Surrogate-model predictions (not calculations)

formula & theory & remark & result \\
\hline
a-Si$_{0.96}$Y$_{0.04}$O$_{1.98}$ & ML-r²SCAN & a learned potential made the glass & predicted gap with tail states 5.22 eV \\
a-As$_{39}$Si$_{12}$Te$_{49}$ & ML-HSE06 & a learned potential made the glass & predicted gap without tail states 1.51 eV \\
a-Sr$_{0.53}$Si$_{0.4}$La$_{0.07}$O$_{1.435}$ & ML-r²SCAN & a learned potential made the glass & predicted gap with tail states 4.11 eV \\
a-As$_{26}$Ge$_{29}$S$_{18}$Se$_{27}$ & ML-HSE06 & a learned potential made the glass & predicted gap without tail states 1.98 eV \\
amorphous La65Si25Al10 oxide & ML-r²SCAN & a learned potential made the glass & predicted gap with tail states 4.27 eV \\
a-Sb$_{89}$Si$_{11}$ & ML-r2SCAN+D3 & a learned potential made the glass & predicted gap without tail states 1.10 eV \\
a-Ga$_{14}$Ge$_{26}$Se$_{49}$Te$_{11}$ & ML-HSE06 & a learned potential made the glass & predicted gap without tail states 1.95 eV \\
a-Si$_{0.64}$Ta$_{0.29}$Ti$_{0.07}$O$_x$N$_y$ (N/(N+O) = 0.33) & ML-HSE06 & a learned potential made the glass & predicted gap with tail states 3.20 eV \\
a-Ge$_{48}$S$_{12}$Se$_{40}$ & ML-r2SCAN+D3 & a learned potential made the glass & predicted gap without tail states 1.56 eV \\
amorphous As60Mg21Sc19 oxynitride with 23% N & ML-r²SCAN & a learned potential made the glass & predicted gap with tail states 2.85 eV \\
a-Si$_{0.45}$Mg$_{0.22}$Y$_{0.21}$Sc$_{0.12}$O$_{1.615}$ & ML-r²SCAN & a learned potential made the glass & predicted gap with tail states 4.49 eV \\
a-As$_9$Ge$_{18}$Se$_{73}$ & ML-r2SCAN+D3 & a learned potential made the glass & predicted gap without tail states 1.78 eV \\
a-Ge$_7$S$_{82}$Si$_{11}$ & ML-HSE06 & a learned potential made the glass & predicted gap without tail states 3.32 eV \\
a-Si$_{0.42}$La$_{0.41}$Sr$_{0.09}$Ti$_{0.08}$O$_{1.705}$ & ML-r²SCAN & a learned potential made the glass & predicted gap with tail states 3.78 eV \\
a-As$_4$Ge$_{19}$Se$_{77}$ & ML-HSE06 & a learned potential made the glass & predicted gap without tail states 2.38 eV \\
amorphous Ge44Si21Se22Te13 & ML-r2SCAN+D3 & a learned potential made the glass & predicted gap without tail states 1.27 eV \\
a-Si$_{0.44}$Mg$_{0.33}$Sr$_{0.23}$O$_x$N$_y$ (N/(N+O) = 0.37) & ML-HSE06 & a learned potential made the glass & predicted gap with tail states 3.74 eV \\
a-Ga$_{16}$Ge$_{15}$Se$_{26}$Te$_{43}$ & ML-r2SCAN+D3 & a learned potential made the glass & predicted gap without tail states 1.13 eV \\
a-Ga$_{10}$S$_{25}$Se$_{17}$Si$_{13}$Te$_{35}$ & ML-r2SCAN+D3 & a learned potential made the glass & predicted gap without tail states 1.26 eV \\
amorphous Ga22Te78 & ML-HSE06 & a learned potential made the glass & predicted gap without tail states 1.28 eV \\
a-As$_{31}$Ge$_{18}$S$_{14}$Sb$_{37}$ & ML-r2SCAN+D3 & a learned potential made the glass & predicted gap without tail states 1.12 eV \\
a-S$_{79}$Sb$_{11}$Si$_{10}$ & ML-HSE06 & a learned potential made the glass & predicted gap without tail states 2.64 eV \\
a-Se$_{77}$Te$_{23}$ & ML-r2SCAN+D3 & a learned potential made the glass & predicted gap without tail states 1.21 eV \\
a-As$_{31}$S$_{69}$ & ML-HSE06 & a learned potential made the glass & predicted gap without tail states 2.78 eV \\